{"compound": "CrRe2IrPd2", "space_group": "P-6m2, #187", "method": "ML-r²SCAN", "resistivity–mean free path product (ρλ) [×10⁻¹⁶ Ω m²]": 12.1}
{"compound": "BaSr6Mg2", "space_group": "P4/mmm, #123", "method": "ML-r²SCAN", "resistivity–mean free path product (ρλ) [×10⁻¹⁶ Ω m²]": 26.4}
{"compound": "Ca3Mg2Pt3Zr", "space_group": "Amm2, #38", "method": "ML-r²SCAN", "resistivity–mean free path product (ρλ) [×10⁻¹⁶ Ω m²]": 22.0}
{"compound": "Mn5CuPt3", "space_group": "Pmm2, #25", "method": "ML-r²SCAN", "resistivity–mean free path product (ρλ) [×10⁻¹⁶ Ω m²]": 25.5}
{"compound": "Rb3Ga3Sn6Sb3Se19", "space_group": "R-3m, #166", "method": "ML-r²SCAN+rVV10", "resistivity–mean free path product (ρλ) [×10⁻¹⁶ Ω m²]": 100}
{"compound": "V2Co2Ir4Pd6Au3", "space_group": "P-62m", "method": "ML-r²SCAN", "resistivity–mean free path product (ρλ) [×10⁻¹⁶ Ω m²]": 14.1}
{"compound": "Pr4AlInPt4", "space_group": "P3m1, #156", "method": "ML-r²SCAN", "resistivity–mean free path product (ρλ) [×10⁻¹⁶ Ω m²]": 19.3}
{"compound": "Mn2PTe4", "space_group": "P-42m, #111", "method": "ML-r²SCAN", "resistivity–mean free path product (ρλ) [×10⁻¹⁶ Ω m²]": 79}
{"compound": "Y6In3RuPt3Rh", "space_group": "P-4m2, #115", "method": "ML-r²SCAN", "resistivity–mean free path product (ρλ) [×10⁻¹⁶ Ω m²]": 20.0}
{"compound": "CaMg2Ge6Ir3", "space_group": "Cmmm, #65", "method": "ML-r²SCAN", "resistivity–mean free path product (ρλ) [×10⁻¹⁶ Ω m²]": 26.0}
{"compound": "MgTi5Ga2", "space_group": "I4/mmm, #139", "method": "ML-r²SCAN", "resistivity–mean free path product (ρλ) [×10⁻¹⁶ Ω m²]": 19.6}
{"compound": "Ca3NiGa3", "space_group": "C2/m, #12", "method": "ML-r²SCAN", "resistivity–mean free path product (ρλ) [×10⁻¹⁶ Ω m²]": 20.3}
{"compound": "In2Pt4Si3", "space_group": "Cmce", "method": "ML-r²SCAN", "resistivity–mean free path product (ρλ) [×10⁻¹⁶ Ω m²]": 19.1}
{"compound": "MoNiFePt", "space_group": "Pmmm", "method": "ML-r²SCAN", "resistivity–mean free path product (ρλ) [×10⁻¹⁶ Ω m²]": 11.7}
{"compound": "Mg2Pt3Si", "space_group": "Cmmm, #65", "method": "ML-r²SCAN", "resistivity–mean free path product (ρλ) [×10⁻¹⁶ Ω m²]": 13.2}
{"compound": "LaSn", "space_group": "Cmcm, #63", "method": "ML-r²SCAN", "resistivity–mean free path product (ρλ) [×10⁻¹⁶ Ω m²]": 25.5}
{"compound": "ZnAl8Fe2", "space_group": "P-1, #2", "method": "ML-r²SCAN", "resistivity–mean free path product (ρλ) [×10⁻¹⁶ Ω m²]": 26.6}
{"compound": "CaYNi4C4", "space_group": "P4/mmm, #123", "method": "ML-r²SCAN", "resistivity–mean free path product (ρλ) [×10⁻¹⁶ Ω m²]": 13.2}
{"compound": "Ba8NiPtGa2", "space_group": "P2/m, #10", "method": "ML-r²SCAN", "resistivity–mean free path product (ρλ) [×10⁻¹⁶ Ω m²]": 56.9}
{"compound": "Ag2Au4Ga", "space_group": "Cmmm, #65", "method": "ML-r²SCAN", "resistivity–mean free path product (ρλ) [×10⁻¹⁶ Ω m²]": 12.9}
{"compound": "Al4Fe2Hg2IrPt2Rh", "space_group": "I4mm, #107", "method": "ML-r²SCAN", "resistivity–mean free path product (ρλ) [×10⁻¹⁶ Ω m²]": 16.6}
{"compound": "MgMn2Al2", "space_group": "Pmmn", "method": "ML-r²SCAN", "resistivity–mean free path product (ρλ) [×10⁻¹⁶ Ω m²]": 25.0}
{"compound": "Zr6MoAu2", "space_group": "P-62m, #189", "method": "ML-r²SCAN", "resistivity–mean free path product (ρλ) [×10⁻¹⁶ Ω m²]": 16.1}
{"compound": "Ti2CuTh8", "space_group": "C2/m, #12", "method": "ML-r²SCAN", "resistivity–mean free path product (ρλ) [×10⁻¹⁶ Ω m²]": 18.4}
{"compound": "ZrTi2Ga", "space_group": "P4/mmm", "method": "ML-r²SCAN", "resistivity–mean free path product (ρλ) [×10⁻¹⁶ Ω m²]": 19.9}
{"compound": "Bi4AlTe7", "space_group": "P-3m1", "method": "ML-r²SCAN+rVV10", "resistivity–mean free path product (ρλ) [×10⁻¹⁶ Ω m²]": 71}
{"compound": "SrPdPtAg", "space_group": "Pmmm, #47", "method": "ML-r²SCAN", "resistivity–mean free path product (ρλ) [×10⁻¹⁶ Ω m²]": 17.8}
{"compound": "In6SnBi", "space_group": "P4/mmm, #123", "method": "ML-r²SCAN", "resistivity–mean free path product (ρλ) [×10⁻¹⁶ Ω m²]": 9.9}
{"compound": "Ca2Ag3AuSn4", "space_group": "P-4m2, #115", "method": "ML-r²SCAN", "resistivity–mean free path product (ρλ) [×10⁻¹⁶ Ω m²]": 15.5}
{"compound": "NbNiSb", "space_group": "Imma", "method": "ML-r²SCAN", "resistivity–mean free path product (ρλ) [×10⁻¹⁶ Ω m²]": 29.3}
{"compound": "Zn2Ga4Cu7Ni2Pd8", "space_group": "R3m, #160", "method": "ML-r²SCAN", "resistivity–mean free path product (ρλ) [×10⁻¹⁶ Ω m²]": 11.9}
{"compound": "Sr3Zr2Zn4InGa3", "space_group": "Pmmm, #47", "method": "ML-r²SCAN", "resistivity–mean free path product (ρλ) [×10⁻¹⁶ Ω m²]": 25.2}